Machine-learning estimates, not calculations

Q: What does ML-estimated HSE06 give for F(Te)-Ga(Te) in zinc blende CdTe?
A: The binding energy (positive means attraction) for (F(Te)–Ga(Te))^{1+} formed from F(Te)^{1+} + Ga(Te)^{0} is 0.42 eV.

Task: estimate the ML-predicted r2SCAN result for copper hopping between interstitial positions in tetragonal O2Zr (space group P42/nmc, #137) (net charge 0).
Answer: migration barrier 1.43 eV

Q: What does estimated HSE06 give for Be on Hf's site next to Y on Hf's site in HfZrO4 (space group Pc) (an ordered alloy)?
A: The binding energy (positive means attraction) for (Be(Hf)–Y(Hf))^{3-} formed from Be(Hf)^{2-} + Y(Hf)^{1-} is -0.05 eV.

Q: What does estimated HSE06 give for Al(Ti)-Zn(Ti) in tetragonal O3SrTi (space group I4/mcm, #140) (remark: shallow levels aren't counted)?
A: The transition level ε(1-/3-) measured from the VBM is 0.94 eV.

Q: What does estimated HSE06 give for Sc(Si)-Fe(i) in c-Si (remark: shallow levels aren't counted)?
A: The transition level ε(1+/0) measured down from the CBM is 0.85 eV.

Q: What does estimated HSE06 give for Al(Hf)-O(i) in monoclinic HfO2 (remark: shallow levels aren't counted)?
A: The transition level ε(1+/0) measured down from the CBM is 4.31 eV.

Q: What does estimated HSE06 give for C(O)-Ge(Ga) in monoclinic Ga2O3?
A: The binding energy (positive means attraction) for (C(O)–Ge(Ga))^{1-} formed from C(O)^{2-} + Ge(Ga)^{1+} is 1.61 eV.

Task: estimate the estimated HSE06 result for Al(Si)-Li(Si) in alpha-quartz O2Si (space group P3221, #154) (remark: shallow levels aren't counted).
Answer: transition level ε(2-/3-) measured from the VBM 4.65 eV

Task: estimate the ML-estimated HSE06 result for K on Sc's site next to a vacancy of Sc in cubic Sc2O3 (space group Ia-3) (remark: shallow levels aren't counted).
Answer: transition level ε(0/1-) measured from the VBM 1.66 eV

Q: What does ML-predicted HSE06 give for Sc(Al)-Zr(Al) in wurtzite AlN (remark: shallow levels aren't counted)?
A: The transition level ε(1+/0) measured from the VBM is 4.26 eV.

Q: What does surrogate HSE06 give for Cu(Ge)-N(O) in rutile GeO2 (space group P42/mnm, #136)?
A: The binding energy (positive means attraction) for (Cu(Ge)–N(O))^{0} formed from Cu(Ge)^{0} + N(O)^{0} is 1.69 eV.

Task: estimate the ML-estimated HSE06 result for Hf on Ga's site next to Si on Ga's site in zinc-blende GaSb (space group F-43m) (remark: shallow levels aren't counted).
Answer: transition level ε(2+/0) measured from the VBM 0.72 eV